ML-r2SCAN shifted to the HSE06 gap predicts that hexagonal Ga2MoNaO4 in P-6m2, No. 187 has a direct absorption coefficient at 589 nm of 0.5 per μm.
ML-r2SCAN shifted to the HSE06 gap gives rhombohedral WGa3N5 in R3m, No. 160 a direct absorption coefficient at 589 nm of 0.0 per μm.
ML-r2SCAN shifted to the HSE06 gap gives monoclinic CuAc2P2O in C2/m, No. 12 a direct absorption coefficient at 589 nm of 18.8 per μm.
ML-r2SCAN shifted to the HSE06 gap gives monoclinic PaMg2Tl3S6 in C2/m, No. 12 a direct absorption coefficient at 589 nm of 0.0 per μm.